ML-DFT-HSE06 predicts that Mg3CuAg8Ge4Te16 [C2] has an estimated electronic band gap of 0.00 eV.